compound & method & remark & Young's modulus [GPa] \\
\hline
glassy (Sc$_2$O$_3$)$_{0.7}$(Al$_2$O$_3$)$_{0.3}$ & ML-r²SCAN+rVV10 & a learned potential made the glass & 140 \\
amorphous Hf47Ag30Se23 & ML-r²SCAN+rVV10 & a learned potential made the glass & 75 \\
amorphous B79Pb21 oxynitride with 40% N & ML-r²SCAN+rVV10 & a learned potential made the glass & 58 \\
glassy Co$_{94}$H$_6$ (at.%, mass density 3.084 g cm⁻³) & ML-r²SCAN+rVV10 & a learned potential made the glass & 289 \\
glassy (Ta$_2$O$_5$)$_{0.5}$(MgO)$_{0.387}$(B$_2$O$_3$)$_{0.113}$ & ML-r²SCAN+rVV10 & a learned potential made the glass & 94 \\
amorphous La75Si25 oxynitride with 41% N & ML-r²SCAN+rVV10 & a learned potential made the glass & 82 \\
glassy Si$_{0.67}$B$_{0.33}$O$_{0.378}$N$_{0.971}$ & ML-r²SCAN+rVV10 & a learned potential made the glass & 179 \\
glassy Ge$_{19}$As$_{12}$Se$_{69}$ (at.%) & ML-r²SCAN+rVV10 & a learned potential made the glass & 13.6 \\
amorphous Y55W20Cu15Ta10 oxide & ML-r²SCAN+rVV10 & a learned potential made the glass & 91 \\
glassy (Nb$_2$O$_5$)$_{0.58}$(Bi$_2$O$_3$)$_{0.32}$(Al$_2$O$_3$)$_{0.1}$ & ML-r²SCAN+rVV10 & a learned potential made the glass & 64 \\
amorphous As20Sb19Se61 & ML-r²SCAN+rVV10 & a learned potential made the glass & 16.9 \\
amorphous Co59B27Si14 oxide & ML-r²SCAN+rVV10 & a learned potential made the glass & 73 \\
amorphous Al oxynitride with 56% N & ML-r²SCAN+rVV10 & a learned potential made the glass & 206 \\
glassy (GeO$_2$)$_{0.418}$(ZrO$_2$)$_{0.316}$(La$_2$O$_3$)$_{0.139}$(Ta$_2$O$_5$)$_{0.127}$ & ML-r²SCAN+rVV10 & a learned potential made the glass & 89 \\
amorphous Zr68Ba19Y13 oxide & ML-r²SCAN+rVV10 & a learned potential made the glass & 102 \\
glassy (SiO$_2$)$_{0.57}$(ZrO$_2$)$_{0.27}$(SrO)$_{0.16}$ & ML-r²SCAN+rVV10 & a learned potential made the glass & 75 \\